Estimates for ideal, clean interfaces

hexagonal Pm(0001)/rhombohedral KPrS₂(101̄4) interface | estimated r²SCAN+rVV10 (remark: this method failed a lab check: work of separation) | work of separation: 1.16 J/m²
cubic YH₂(111)/body-centered tetragonal In(110) interface | estimated r²SCAN+rVV10 | work of separation: 1.36 J/m²
α-Pt₂Si(100)/orthorhombic PtSi(011) interface | estimated r²SCAN+rVV10 | work of separation: 2.58 J/m²
rhombohedral As(0001)/tetragonal CoPt(100) interface | estimated r²SCAN+rVV10 | work of separation: 2.2 J/m²
B2 TiTc(100)/face-centered cubic Ag(100) interface | estimated r²SCAN+rVV10 | work of separation: 2.62 J/m²
cubic TmAu(111)/cubic Fe(100) interface | estimated r²SCAN+rVV10 | work of separation: 2.83 J/m²
Pm-3m Ni3Si(110) on I23 Bi12SiO20(110) | estimated r²SCAN+rVV10 (remark: this method failed a lab check: work of separation) | work of separation: 1.88 J/m²
Cmcm YGe3(010) on P4/mmm MnPt(001) | estimated r²SCAN+rVV10 | work of separation: 3.9 J/m²
trigonal Ni₂In₃(0001)/WC-type MoP(0001) interface | estimated r²SCAN+rVV10 | work of separation: 3.26 J/m²
tetragonal Pt₃Ge(101)/bcc Nb(110) interface | estimated r²SCAN+rVV10 | work of separation: 4.69 J/m²
hexagonal CdS(112̄0)/cubic PbSe(111) interface | estimated r²SCAN+rVV10 | work of separation: 0.46 J/m²
Fm-3m Al(100) on P6/mmm NdGa2(10-12) | estimated r²SCAN+rVV10 | work of separation: 1.99 J/m²
tetragonal MoSi₂(110)/fcc Co(111) interface | estimated r²SCAN+rVV10 | work of separation: 4.23 J/m²
orthorhombic Ag₂SeO₄(011)/hexagonal MoSe₂(0001) interface | estimated r²SCAN+rVV10 | work of separation: 0.49 J/m²
rhombohedral BiI₃(0001)/β-BaCu₄S₃(010) interface | estimated r²SCAN+rVV10 | work of separation: 0.33 J/m²
Im-3m W(100) on I41/a AgTcO4(001) | estimated r²SCAN+rVV10 (remark: this method failed a lab check: work of separation) | work of separation: 3.45 J/m²